At the ML-r²SCAN level, ZnSi2O5 (Cccm) shows a static dielectric constant of 4.70.
At the ML-r2SCAN+rVV10 level, Tl5PaS5 (#12) shows a hole mass of 1.11 m_e.
At the ML-r²SCAN level, the (0 0 1) face of Sn3AsP (#12) shows a surface energy of 0.39 J/m².
At the ML-r²SCAN level, Rb3MgGa2As2HO10 (#2) shows a formation energy of -1.93 eV per atom.
At the ML-r2SCAN with HSE06 band edges level, the H-terminated diamond (111)–TaGe2 interface (remark: this method failed a lab check) shows an electron barrier of 4.84 eV.
At the ML-r²SCAN level, Nb0.53Zn0.35Ta0.12 glass (remark: a learned potential made the glass) shows a formation energy of 0.08 eV/atom.
At the ML-r²SCAN level, Cu and In on each other's sites in Cu17In2 (R-3m) (charge: 0) shows an energy to exchange two nearby atoms of 0.97 eV.
At the ML-r2SCAN+rVV10 level, a Na (110)/Mo2C (111) stack (remark: this method failed a lab check) shows a work of separation of 1.44 J/m².
According to ML-HSE06+SOC, a GaAs/Ga0.375Al0.625Sb heterostructure, pseudomorphic on GaAs(110) (remark: this method failed a lab check) has a hole barrier from the first layer into the second of -0.93 eV.
According to ML-r²SCAN, KNaPa2S5 (I4/mcm) has a plasma frequency of 0.34 eV.
According to ML-r2SCAN+rVV10, amorphous Hf0.37P0.36Sn0.27O2.18 (remark: a learned potential made the glass) has a density of 5.72 g/cm³.
According to ML-r2SCAN+rVV10 with HSE06 band edges, Fm-3m RbF(100) on R-3m KHoS2(10-14) (remark: 4f levels left out) has a valence offset (film less substrate) of -4.47 eV.
According to ML-r²SCAN, the (1 0 0) face of CuNi7Ge (#123) has a work function of 4.64 eV.
According to ML-r2SCAN+U, BaTi2(P2O7)2 (#15) (remark: without LO-TO splitting) has a highest zone-center phonon frequency of 1241 cm⁻¹.
At the ML-HSE06+SOC level, an InP0.4375As0.5625/In0.3125Al0.6875As0.375P0.625 heterostructure, pseudomorphic on In0.375Al0.625As(001) (remark: this method failed a lab check) shows an electron barrier from the first layer into the second of 0.57 eV.
At the ML-r2SCAN with HSE06 band edges level, the Si (001)–YRh2 interface, with segregated In (remark: this method failed a lab check) shows an electron barrier of 0.49 eV.
According to ML-r2SCAN with HSE06's shift, amorphous W0.51Ta0.35Ge0.14O2.685 (remark: a learned potential made the glass; this method failed a lab check) has a predicted Tauc gap of 4.15 eV.
At the ML-GW (G0W0@HSE06) level, CrGeON (#26) shows a predicted band gap of 1.23 eV.
At the ML-r²SCAN level, the dilute limit of Zn doping in Sc (#141) shows a heat of solution from its element of -0.47 eV.
According to ML-r2SCAN+U+rVV10 and HSE06, LiLuS2 (#115) has a static dielectric constant of 11.2.
At the ML-GGA-PBEsol level, In6Sn5 (#139) shows a predicted band gap of 0.00 eV.
According to ML-r²SCAN, K3Na3Nb8O15(AsO4)5 (R32) has a formation energy of -2.34 eV per atom.
According to ML-r2SCAN+rVV10, PbSc2S4 (#105) has a mean electron effective mass of 0.79 electron masses.
According to ML-r²SCAN, amorphous Ag0.05As0.58Se0.37 (remark: a learned potential made the glass) has a static dielectric constant of 16.2.